Estimates, from a fitted model

Columns: ML-estimated highest phonon frequency [cm⁻¹]; ML-estimated Debye temperature [K]; ML-estimated hardness H [gigapascals]; ML-estimated atomic volume [Å³]; ML-estimated thermal conductivity κ [W m⁻¹ K⁻¹]
NaCl$_{0.92}$F$_{0.08}$O$_{3}$ (space group P2$_{1}$3), 1000, 331, 1.30, 14.08, 1.5
F$_{2}$, 1100, 157, 0.52, 15.15, 2.3
Ba$_{3}$Ru$_{2}$O$_{7}$ (barium ruthenium oxide), 650, 349, 6.8, 14.72, 2.3
Au2IBr, 220, 80.7, 0.462, 29.7, 0.64
K$_{2}$MgAu$_{2}$C$_{6}$ (potassium magnesium gold carbide), 1800, 233, 3.23, 20.0, 3.7
Fe$_{2}$I$_{2}$O$_{4}$Sr$_{3}$, 580, 264, 3.27, 19.72, 2.7
As$_{2}$O$_{7}$W, 1000, 312, 4.64, 13.90, 2.7
NaRb$_{2}$InF$_{6}$ (sodium rubidium indium fluoride), 500, 306, 1.56, 16.25, 2.1
TiSbF3, 530, 250, 4.08, 16.76, 2.3
C$_{6}$Cs$_{2}$MnN$_{6}$O, 2300, 213, 2.18, 19.53, 1.6
La$_{0.04}$Ce$_{0.96}$Br$_{3}$ (lanthanum cerium bromide), 180, 171, 0.93, 30.8, 0.77
ClNSn, 660, 260, 3.87, 19.07, 8
NaHf$_{2}$Bi$_{3}$Te$_{9}$ (sodium hafnium bismuth telluride), 180, 160, 1.11, 31.8, 0.71
KNi$_{4}$AlN$_{3}$ (potassium nickel aluminum nitride), 810, 382, 7.6, 13.07, 17
Br$_{6}$CrEu$_{4}$O$_{4}$, 520, 199, 2.65, 22.2, 1.7
Tl3AsSe2.55Li0.45, 320, 115, 0.78, 27.9, 0.31